Estimates, from a fitted model

Columns: ML-estimated lattice parameter [Å]; ML-estimated atomic volume [Å³/atom]; ML-estimated bulk modulus [GPa]
La2Ge3Ag2S10 (I4/mmm): 9.14 22.8 46.3
HoNi2Ga3 (P6/mmm): 6.090 15.64 118
Sr4PdS6 (R-3c): 9.68 24.2 56
CaGaSn (P6_3/mmc): 4.484 25.3 45.7
Sc3Re0.06Fe3.94Cl (I4/mcm): 6.115 15.95 106
K0.8Cs0.2CaF3 (Pm-3m): 4.619 17.16 49.7
ErP12Os4 (Im-3): 7.99 15.26 196
Nd3Sr8Hg3S18 (P-6): 10.85 24.9 52
Cs3ScBr6 (Fm-3m): 11.62 40.2 13.4
Sr8Si10Ga31.12Ge4.88 (Pm-3n): 8.17 20.8 63
NaTl2CoF6 (Fm-3m): 7.60 14.97 51
Cd0.94Au0.06 (P6_3/mmc): 6.85 21.3 55
ZrFeNi (P-62m): 6.52 14.60 144
ZnSi3P4 (I-42m): 6.109 19.11 77
niobium monotelluride (NbTe) (P6_3/mmc): 3.876 21.5 97
NdPd2Bi3 (P6/mmm): 6.241 24.1 83